All values below are estimates from a machine-learned model of what the named method would give, not calculations or measurements. Some random noise has been added.

[ML-r2SCAN] The segregation energy (dopant energy at the best interface site minus that inside the semiconductor) for Ga on a host lattice site at the boundary between Si(001) and a film of Mo (remark: an idealized interface) is about -1.2 eV.
The table lists the ML-r2SCAN interface segregation energy (lowest-energy interface site minus semiconductor bulk site) for a substitutional P atom at the buried interface of W-covered Ge(110) (remark: an idealized interface) as -1.9 eV.
Using ML-r2SCAN, we find that the solute segregation energy (energy with the dopant at its preferred interface site less that with it in the semiconductor) for an extra Cu atom between lattice sites at the interface that Si(001) forms with Au2Ga (remark: an idealized interface) is -1.4 eV.
Note on the Pt_i defect at the Ge(001) face beneath a layer of Ir2Si (remark: an idealized interface): segregation energy (energy change on moving the dopant from inside the semiconductor to its most stable interface site) with ML-r2SCAN is -2.12 eV.
The value we adopt for the ML-r2SCAN segregation energy (best interface site versus semiconductor bulk, negative values favour pile-up) of the Bi_Si substitutional defect at the Si(110) face beneath a layer of Hf (remark: an idealized interface) is about -1.5 eV.
For Ga at a site normally held by Si at the junction of amorphous Sn0.6Zn0.4O1.6 and Si(001) (remark: an idealized interface; a learned potential made the glass), the interfacial segregation energy (energy at the preferred interface site, taking the semiconductor interior as zero) expected from ML-r2SCAN is -0.7 eV.
The ML-r2SCAN functional places the interfacial segregation energy (energy at the preferred interface site, taking the semiconductor interior as zero) for Sb substituting for Ge at the buried interface of Zn-covered Ge(001) (remark: an idealized interface) at about -1.5 eV.
The ML-r2SCAN functional places the segregation energy per atom (most stable interface position minus a position inside the semiconductor) for the TiSi/Ge(111) heterointerface hosting C substituting for Ge (remark: an idealized interface) at -1.24 eV.
Question: For one In atom in place of a host Si atom at the junction of amorphous SiO2 and Si(001) (remark: an idealized interface; a learned potential made the glass), what is the best-site segregation energy in ML-r2SCAN? Answer: about -0.41 eV.
